| Compound | Symmetry | Theory | Result |
|---|---|---|---|
| Na2CaMnO(PO4)2 | Pnma | ML-r2SCAN+U | ΔEf -2.6 eV/atom |
| Ce2Ca6P | Fm-3m | ML-r2SCAN meta-GGA | Drude plasma frequency 1.5 eV |